Crystal  Symmetry  System  Theory  Remark  Result
YCu3Sc2S6  Pnma  (001) surface, from the bulk band edges  ML-HSE06  -  IP 6.08 eV
rhombohedral tantalum diselenide  R3m  selenium vacancy diffusion, path: the easiest  ML-r2SCAN+rVV10 on a learned potential's paths  -  diffusion energy barrier 1.38 eV
MgF2(100) (rutile type)–Ta(110) interface  -  -  ML-r2SCAN+rVV10 with HSE06 band edges  -  ΦBn 2.62 eV
Pm-3m MgPd(110) on R-3m RbLaO2(10-14)  -  -  ML-r2SCAN+rVV10 with HSE06 band edges  this method failed a lab check  ΦBn 1.88 eV